Learned estimates of DFT results:

PbAl2S4 (space group Cccm) was studied in ML-HSE06, where its high-frequency relative permittivity equals 5.87.

Within ML-r2SCAN, SrHfSi2O7 (space group P21/c) is found to have an electronic dielectric permittivity εel (r2SCAN meta-GGA) of 3.02.

Within ML-HSE06, InLaO3 (space group R-3) is found to have a high-frequency relative permittivity of 4.06.

Within ML-HSE06, CdGa2Te2Se2 (space group P1) is found to have a high-frequency relative permittivity of 7.39.

Within ML-r2SCAN, Hf(SeS3)2 (space group P-3) is found to have an electronic dielectric permittivity εel (r2SCAN meta-GGA) of 8.2.

Ge2O3F2 (space group P-1) was studied in ML-r²SCAN and HSE06, where its high-frequency relative permittivity equals 3.20.

Within ML-HSE06, Y4Ga2O9 (space group P-1) is found to have a high-frequency relative permittivity of 3.42.

Within ML-HSE06, ZrSi2N4 (space group P-3m1) is found to have a high-frequency relative permittivity of 5.29.